ML-r2SCAN meta-GGA gives YGe in contact with ZnO (0001̄) an areal energy density of the interface of -4.88 J m-2.
ML-r2SCAN meta-GGA gives the (100) surface of LiEuAsS3 (space group P-4) a surface energy γ of 0.39 J m-2.
ML-r2SCAN+rVV10 gives monoclinic Zn₂Be₈PoTe₉(312) (space group Cm) a surface energy γ of 0.52 J m-2.
ML-r2SCAN with HSE06 band edges gives a substitutional Be impurity at the B site in monoclinic Sr₃B₂S₆ (space group C2/c) (in the growth that favours it most) (remark: further charges may be stable) a ΔHf (EF = E_VBM + Eg/2) of 0.34 eV.
ML-r2SCAN meta-GGA predicts that tetragonal Ti₅Re₄Al(110) (space group P4/mmm) has a work function of 4.65 eV.
ML-r2SCAN meta-GGA predicts that Fe in Al at 400 K has a grain boundary segregation free energy of -0.36 eV.
ML-HSE06 hybrid DFT predicts that monoclinic GeB₄O₇ (space group P2/c) has an estimated band gap Eg of 5.24 eV.
ML-r2SCAN+rVV10 gives TiMoCo2Si2 (space group I-42d) an elastic shear modulus of 122 GPa.
ML-r2SCAN+D4 predicts that hexagonal Li₄Ag₆BAs₃S₁₃ (space group P6₄) (temperature: 300) has an average lattice thermal conductivity κL at 300 K without isotope scattering (Boltzmann transport equation, r2SCAN) of 0.42 W/(m K).
an ML model of a dielectric-dependent hybrid + spin-orbit coupling gives Sr0.5Pb0.5HfO3/Ba0.5Ca0.5Hf0.75Ti0.25O3 on SrHf0.75Ti0.25O3(001) (remark: this method failed a lab check) a valence band lineup (Sr₀.₅Pb₀.₅HfO₃ measured from Ba₀.₅Ca₀.₅Hf₀.₇₅Ti₀.₂₅O₃) of 1.15 eV.
ML-r2SCAN meta-GGA predicts that the (0001) face of rhombohedral AgNbO₃ (silver niobium oxide) (space group R3̄) has an IP of 5.51 eV.
ML-r2SCAN meta-GGA gives monoclinic K₂AuH₃ (space group C2/c) an E_f of -0.29 eV/atom.